# Predictions of a model fitted to DFT for possibly hypothetical materials (not first-principles results)

Formula, Space group, System, Functional, Remark, Result
Ti3SnO8, Immm, Rh on Ti's site, "an ML model of the study of a defect (r2SCAN, against HSE06's band edges)", further charges may be stable, ΔEf of the defect at midgap under optimal growth conditions for its formation 0.4 eV
orthorhombic Mg₂GeO₄, "Imma, orthorhombic", "(011) facet, from the bulk band edges", ML-r2SCAN, -, ionization energy 5.0 eV
Pd2Ga on ZnTe(001), -, -, ML-r2SCAN with HSE06 band edges, this method failed a lab check, ΦBn 1.3 eV
cubic PdSiS, "P2₁3, cubic", temperature: 300, ML-r2SCAN+rVV10, -, "isotopically pure average lattice thermal conductivity at 300 K (r2SCAN, BTE) 32 W/(m K)"
C19H17NaO19Zn3, P1, P on C's site, ML-DD-RSH-CAM, further charges may be stable, (0/−1) level relative to the valence band maximum 5.1 eV
CsBaBi, Pm, -, ML-r2SCAN+rVV10, -, hole eff. mass 1.3 mₑ
tetragonal V₄MoRh₅, "P4/mmm, tetragonal", -, ML-r2SCAN, -, predicted energy band gap 0.0 eV
monoclinic K₂ZrO₃, "C2/m, monoclinic", -, ML-HSE06, -, predicted energy band gap 5.7 eV